Predictions of a model fitted to DFT for possibly hypothetical materials (not calculations):

[ML-r²SCAN] La6ZnTh2S14 (P3): largest shear component of the piezoelectric strain tensor = 28.4 pC/N
[ML-r2SCAN+rVV10, against HSE06's band edges] C6H5ON2Cl (P2_1/c), B_C center: trap depth of the deepest defect level, relative to the nearest band edge = 1.79 eV